At the ML-r2SCAN level, amorphous Si53Sc30La17 oxynitride with 38% N (remark: a learned potential made the glass) shows an energy of formation (E_form) of -2.5 eV atom⁻¹.